Source of all values: a machine-learned model estimating the named method's output, not calculations or measurements. Some random noise has been added.

Applied to a substitutional vanadium atom adjacent to interstitial Ag in germanium, surrogate HSE06 gives the neutral-pair binding energy as 0.7 eV.
We report the surrogate r2SCAN impurity-modified work of separation for a film of Co(0001) on In2O3(01-12) (corundum structure) with Cl at a dose of 6.3e14 cm^-2 at the interface (remark: not checked against measurements) as 0.1 J/m2.
Question: For the Cu(111)/Pd2Si(0001) (Fe2P structure) junction incorporating 1/2 ML of B (remark: this method has passed no lab check, and failed one on pairs that react), what is the work of separation after relaxation in surrogate r2SCAN+rVV10? Answer: 3.0 J/m².
If surrogate HSE06 is used for one Au atom in an interstitial position added to a vacancy decorated with three Al on adjacent substitutional sites in germanium (remark: all defects neutral), the resulting incremental interstitial binding energy is 4.3 eV.
With exchange and correlation described by surrogate r2SCAN+rVV10, the relaxed separation energy per unit area for an interface holding 1.2e15 atoms/cm² of S between Pt(001) and O-ended delafossite-type PdCoO2(0001) (remark: this method has passed no lab check, and failed one on pairs that react) is 0.46 J/m2.
Q: What is the surrogate r2SCAN interface segregation energy (referenced to the dopant inside the semiconductor, negative if the best interface site attracts it) for Ir2Si (Co2Si type) on Si(110) with a single Ti interstitial at the interface (remark: an idealized interface)? A: -2.48 eV.
Note on the Au_Mo substitutional defect paired with the V_Se defect at nearest-neighbour distance in monolayer MoSe2: pair stabilization energy (energy saved by combining two neutral defects into a neutral complex) with surrogate HSE06 is 2.10 eV.
